At the ML-r²SCAN+U level, a neutral P vacancy in Mg2P2O7 [P21/c] (P-rich) shows a formation energy of 12.37 eV. At the ML-r²SCAN+rVV10 with HSE06 band edges level, monolayer ZrSe2 on PtTe (remark: this method failed a lab check) shows an electron barrier height of 0.24 eV. According to ML-r2SCAN meta-GGA, the (01-12) surface of LaTi2N3 [P-3m1] has a work function φ of 2.04 eV. According to ML-r²SCAN with HSE06 band edges, an O-on-F antisite defect in Ba6 Cl1 F2 O9 Tl3 [R3] (remark: further charges may be stable) has a transition level ε(0/−1) measured from the VBM of 0.77 eV.